Estimated by a model fitted to DFT

Compound; Theory; Remark; Work per unit area to separate the interface into two free surfaces [J/m2]
cubic TbHg(110) grown on tetragonal CrO2(110); ML-estimated r2SCAN+rVV10; -; 3.59
Pm-3m MgAg(100) on Pnma BaCl2(001); ML-estimated r2SCAN+rVV10; this method failed a lab check: work of separation; 0.43